Rough figures, taken from calculations and perturbed at random

| Compound | Space group | System | Theory | Remark | Result |
|---|---|---|---|---|---|
| monoclinic HfO2 | P21/c | Nb on Hf's site next to S on O's site | approximate HSE06 | Nb_Hf–S_O(+7) may not be converged; the host may rearrange around S_O(+6); S_O(+6) may not be converged; a level of Nb_Hf–S_O may be missing | pairing energy ((Nb(Hf)–S(O))⁷⁺ formed from Nb(Hf)⁺ + S(O)⁶⁺, energy released on pairing) -1.31 eV |
| monoclinic ZrO2 | - | K(i) migration, 1+ charge state | approximate r2SCAN | - | E_mig along [0 1 0] 2.19 eV |
| ordered Hf0.5Zr0.5O2 | #7 | Ga dopant on a Hf site paired with a La dopant on a Zr site, chemically ordered alloy | approximate HSE06 | the host may rearrange around Ga_Hf–La_Zr(0) | trap depth E_c − E_t (0/2-) 4.19 eV |
| anatase TiO2 | - | Na(i) migration, 1+ charge state | approximate HSE06 | - | migration barrier for 3D percolation 0.36 eV |
| AlN | - | C dopant on a N site paired with a Zn dopant on an Al site | approximate HSE06 | - | trap level E_t − E_v (0/-) 1.58 eV |
| diamond cubic Si | Fd-3m | Al on Si's site next to Au on Si's site | approximate HSE06 | - | pairing energy (neutral pair from neutral constituents, energy released on pairing) 1.46 eV |
| bixbyite In2O3 | #206 | Al dopant on an In site paired with a Hf dopant on an In site | approximate HSE06 | - | pairing energy ((Al(In)–Hf(In))⁺ formed from Al(In)⁰ + Hf(In)⁺, energy released on pairing) -0.38 eV |
| 3C-SiC | - | C-on-Si antisite defect paired with a Si vacancy | approximate HSE06 | C_Si–v_Si can rearrange into a lower defect; v_Si can rearrange into a lower defect | pairing energy ((C(Si)–V(Si))⁻ formed from C(Si)⁰ + V(Si)⁻, energy released on pairing) 0.26 eV |
| ZnGaInO4 | #10 | N dopant on an O site paired with interstitial F, chemically ordered alloy | approximate HSE06 | N_O–F_i(+1) can rearrange into a lower defect; the host may rearrange around N_O–F_i(+1); N_O–F_i can rearrange into a lower defect; the host may rearrange around N_O(+2); F_i can rearrange into a lower defect | pairing energy ((N(O)–F(i))⁺ formed from N(O)²⁺ + F(i)⁻, energy released on pairing) 2.33 eV |
| GaAs | - | Be dopant on a Ga site paired with a Si dopant on an As site | approximate HSE06 | - | pairing energy (neutral pair from neutral constituents, energy released on pairing) 0.35 eV |
| argutite (GeO2) | - | F dopant on an O site paired with a Sb dopant on a Ge site | approximate HSE06 | - | pairing energy ((F(O)–Sb(Ge))²⁺ formed from F(O)⁺ + Sb(Ge)⁺, energy released on pairing) -0.58 eV |
| α-Al2O3 | R-3c | C on O's site next to Cl on O's site | approximate HSE06 | C_O–Cl_O(+7) has rearranged away from the named sites; C_O–Cl_O(+7) may not be converged; the host may rearrange around C_O–Cl_O(+7); C_O(+6) may not be converged | pairing energy (Fermi energy at the valence band edge, energy released on pairing) -2.21 eV |
| wurtzite ZnO | P63mc | Sn on Zn's site | approximate HSE06 | at or just beyond a band edge in HSE06 | trap level E_t − E_v (+/0) 2.71 eV |
| ZnTe | - | Si(i) migration, neutral charge state | approximate HSE06 | - | migration barrier for 3D percolation 0.48 eV |
| beta-Si3N4 | #176 | Al dopant on a Si site paired with a Ge dopant on a Si site | approximate HSE06 | Al_Si–Ge_Si(-3) has rearranged away from the named sites; some electrons of Al_Si–Ge_Si(-3) may be the host's own | trap depth E_c − E_t (-/3-) 0.92 eV |
| hafnon (HfSiO4) | - | N dopant on an O site paired with a N dopant on an O site | approximate HSE06 | - | trap level E_t − E_v (2+/+) 1.93 eV |
| hexagonal La2O3 | - | V(O)-mediated N(O) diffusion, 1+ charge state | approximate r2SCAN | - | migration energy barrier E_m parallel to the (0 0 1) plane 0.3 eV |
| 2H-WSe2 | - | Se vacancy paired with a W vacancy | approximate HSE06 | a lower state of v_Se–v_W(-1) may be missing | pairing energy ((V(Se)–V(W))⁻ formed from V(Se)⁰ + V(W)⁻, energy released on pairing) 2.17 eV |
| InP | - | Si dopant on an In site paired with a Sn dopant on an In site | approximate HSE06 | - | pairing energy ((Si(In)–Sn(In))²⁺ formed from Si(In)⁺ + Sn(In)⁺, energy released on pairing) -0.59 eV |
| GaN | - | B dopant on a Ga site paired with a Zn dopant on a Ga site | approximate HSE06 | - | pairing energy ((B(Ga)–Zn(Ga))⁰ formed from B(Ga)⁰ + Zn(Ga)⁰, energy released on pairing) 0.45 eV |
| beta-Ga2O3 | C2/m | Li on Ga's site next to interstitial H | approximate HSE06 | - | trap level E_t − E_v (0/-) 1.11 eV |